Ti₆VO₁₂ in R-3, no. 148 was studied in ML-DFT (r2SCAN), where its plasma frequency equals 0.86 eV.

Within ML-DFT (r2SCAN), LaSi2SnGe in I4mm is found to have a plasma frequency of 5.44 eV.

Within ML-DFT (r2SCAN), Pd₂GaAl₂ in C2/m, no. 12 is found to have a plasma frequency of 5.76 eV.

Within ML-DFT (r2SCAN), TaPt₂Zn in P4/mmm, no. 123 is found to have a plasma frequency of 5.88 eV.

CaOs2 in P63/mmc was studied in ML-r²SCAN, from the Fermi surface, where its mean plasma frequency equals 4.69 eV.

Within ML-r²SCAN+rVV10, CdGe₂As₂ in R-3m, no. 166 is found to have a plasma frequency of 4.06 eV.

W2Fe3P in P63/mmc was studied in ML-DFT (r2SCAN), where its plasma frequency equals 2.52 eV.

HfZrPd₂Pt₂Ga₂ in P-4m2, no. 115 was studied in ML-DFT (r2SCAN), where its plasma frequency equals 4.60 eV.